Estimates, from a fitted model

For each compound: ML-estimated refractive index; ML-estimated static dielectric constant; ML-estimated band gap [eV]; ML-estimated microhardness [gigapascals]
Zn<sub>2</sub>SeO<sub>5</sub>, 1.77, 8.8, 4.23, 4.1
Zn<sub>3</sub>As<sub>0.9</sub>Sb<sub>1.1</sub>, 4.03, 24.1, 0.41, 1.9
Cs0.92Rb0.08ICl2, 1.75, 6.2, 2.73, 0.49
AlF<sub>3</sub>H<sub>2</sub>O<sub>2</sub>Sr, 1.51, 7.9, 8.20, 3.5
Mg2CuAs2O8, 1.76, 7.4, 3.16, 6.8
Tl<sub>5.25</sub>Rb<sub>1.75</sub>Ag<sub>36</sub>Te<sub>22</sub>, 3.32, 20.6, 0.48, 0.71
Er<sub>2</sub>ZnS<sub>4</sub>, 2.35, 11.6, 2.84, 3.6
PbSn<sub>6</sub>Se<sub>10</sub>, 3.82, 31.9, 0.77, 1.3
BaHfO5Si, 1.82, 12.9, 6.05, 7.6
Ba0.98La0.02TiO3, 2.40, 268, 3.25, 6.7
Na2Zn3H10S3O18, 1.56, 7.2, 6.30, 2.1
Zn3Tl6H2O13, 2.34, 16.1, 2.03, 3.7
Cs<sub>2.9</sub>Rb<sub>0.1</sub>Y<sub>2</sub>Br<sub>9</sub>, 1.75, 7.8, 5.17, 0.60
Zn0.986Te0.755Sb0.2072As0.0518, 3.04, 11.6, 1.54, 1.9
Na<sub>2</sub>NLi<sub>4</sub>BrO<sub>4</sub>, 1.59, 6.6, 3.59, 1.2
Y<sub>0.13</sub>Sc<sub>0.87</sub>PS<sub>4</sub>, 2.37, 9.2, 2.51, 2.4
KTiAlO<sub>4</sub>, 1.67, 8.2, 5.08, 5.7
Ba<sub>0.7</sub>Ca<sub>0.3</sub>ZnSi<sub>2</sub>O<sub>6</sub>, 1.70, 8.7, 5.86, 7.0
PrHfTaO<sub>6</sub>, 2.13, 32.5, 4.14, 8
BaEuCl2F2, 1.66, 8.4, 3.70, 1.8
ordered Sr<sub>0.5</sub>Ba<sub>0.5</sub>GeO<sub>3</sub>, 1.77, 11.1, 4.60, 5.7
Rb2CdF4, 1.44, 8.3, 6.64, 1.1
Ni<sub>7</sub>Si<sub>3</sub>O<sub>12</sub>Br<sub>2</sub>, 1.92, 7.0, 3.79, 7.5
(AlH4)2Cd2(SO4)3, 1.64, 7.3, 5.39, 2.6
Zn<sub>0.9</sub>Cd<sub>0.1</sub>F<sub>2</sub>, 1.51, 7.9, 7.48, 2.7
Al<sub>0.94</sub>Ga<sub>0.06</sub>N, 2.12, 9.2, 5.84, 18
Li<sub>2</sub>Co<sub>2</sub>S<sub>3</sub>O<sub>12</sub>, 1.62, 6.9, 4.18, 4.4
AlCuPO<sub>5</sub>, 1.65, 5.9, 3.44, 7.7
Eu2MnO4, 2.27, 16.4, 2.41, 6.9
Dy4Te(SeO)4, 2.96, 18.8, 1.43, 4.7
InIr2S5Tl, 3.37, 17.2, 1.12, 3.6
cubic Rb<sub>6</sub>Fe<sub>2</sub>Si<sub>4</sub>SO<sub>16</sub> [Fd-3], 1.59, 6.5, 3.23, 4.0